Estimated by a model fitted to DFT

ML-estimated HSE06 gives the nearest-neighbour pair of the Ti-on-Hf substitution and K on the Hf sublattice in baddeleyite-type HfO2 a Fermi-level-dependent binding energy at the host's own trapped hole's level of 0.68 eV.